Estimated by a model fitted to DFT

Immm Rb2PtS2(001) on R-3m CaCN2(01-12) / estimated r2SCAN+rVV10 / ideal work of separation 0.29 J m⁻²